Surrogate-model predictions

Pnma TiSi(001)/P-3m1 CaZn2As2(0001); ML-estimated r2SCAN+rVV10 (remark: this method failed a lab check: work of separation); ideal work of separation (W_sep) 1.48 J/m²
P-3m1 Pd3P2S8(0001)/P6_3/mmc BN(0001); ML-estimated r2SCAN+rVV10; ideal work of separation (W_sep) 0.15 J/m²
I4_1md TaAs(001)/F-43m BeTe(100); ML-estimated r2SCAN+rVV10 (remark: this method failed a lab check: work of separation); ideal work of separation (W_sep) 0.77 J/m²
Fm-3m Cu(110)/Pnma LaYO3(100); ML-estimated r2SCAN+rVV10 (remark: this method failed a lab check: work of separation); ideal work of separation (W_sep) 1.32 J/m²
Pm-3m TbZn(110) on P63/m Nb3S4(10-10); ML-estimated r2SCAN+rVV10; ideal work of separation (W_sep) 2.35 J/m²
P63/mmc Be(10-10) on I41/a BaMoO4(101); ML-estimated r2SCAN+rVV10 (remark: this method failed a lab check: work of separation); ideal work of separation (W_sep) 1.01 J/m²
Fm-3m Ni(111)/Pm-3m SrHg(100); ML-estimated r2SCAN+rVV10; ideal work of separation (W_sep) 2.49 J/m²
P-6m2 NbN(10-11) on P21/m PbTi3O7(100); ML-estimated r2SCAN+rVV10 (remark: this method failed a lab check: work of separation); ideal work of separation (W_sep) 2.15 J/m²
Ni(001) on Sr-ended SrMoO3(001) (cubic perovskite structure); ML-estimated r2SCAN+rVV10 (remark: this method has passed no lab check, and failed one on pairs that react); separation work 1.47 J/m²
Fm-3m Ir(110)/I4/mmm Pa(110); ML-estimated r2SCAN+rVV10; ideal work of separation (W_sep) 6.6 J/m²
4H SiC(10-10)/Pmn2_1 Cu2ZnSiS4(110); ML-estimated r2SCAN+rVV10; ideal work of separation (W_sep) 1.71 J/m²
Fm-3m Pt(100)/I-42m Cu2WS4(001); ML-estimated r2SCAN+rVV10 (remark: this method failed a lab check: work of separation); ideal work of separation (W_sep) 1.64 J/m²